Machine-learning estimates, not calculations

1. BaPd(010) (Cmcm) with a TiRe(110) (Pm-3m) overlayer: ML-predicted r²SCAN+rVV10 work of separation 1.96 J/m²
2. Im-3m Nb(110) on R-3m KYS2(10-14): ML-predicted r²SCAN+rVV10 (remark: this method failed a lab check: work of separation) work of separation 1.21 J/m²
3. ZrMo2O8(20-1) (C2/c) with a CdSe(11-20) (P63mc) overlayer: ML-predicted r²SCAN+rVV10 work of separation 0.47 J/m²
4. film of AgMg(110) on ZrSiO4(100) (zircon type): ML-predicted r²SCAN+rVV10 (remark: this method failed a lab check: a work of adhesion's change between two substrates) work of separation 0.86 J/m²
5. film of RuAl(110) on GeO2(101) (rutile structure): ML-predicted r²SCAN+rVV10 (remark: this method failed a lab check: a work of adhesion's change between two substrates) work of separation 2.85 J/m²
6. PtCoO2(11-20) (R-3m) with an Os(0001) (P63/mmc) overlayer: ML-predicted r²SCAN+rVV10 work of separation 3.17 J/m²
7. P-3m1 HfTe2(0001) on Fm-3m YSe(100): ML-predicted r²SCAN+rVV10 work of separation 0.74 J/m²
8. V3B4(110) (Immm) with a CuAu3(110) (Pm-3m) overlayer: ML-predicted r²SCAN+rVV10 work of separation 3.12 J/m²
9. C2/m TaAs2(20-1) on Pmn21 Ag3PS4(100): ML-predicted r²SCAN+rVV10 (remark: this method failed a lab check: work of separation) work of separation 0.91 J/m²
10. B13C2(0001) (R-3m) with a LaS(100) (Fm-3m) overlayer: ML-predicted r²SCAN+rVV10 work of separation 2.26 J/m²
11. Mg3NF3(100) (Pm-3m) with an YAg(100) (Pm-3m) overlayer: ML-predicted r²SCAN+rVV10 (remark: this method failed a lab check: work of separation) work of separation 1.21 J/m²
12. YH2(110) (Fm-3m) with a Mo(110) (Im-3m) overlayer: ML-predicted r²SCAN+rVV10 work of separation 2.26 J/m²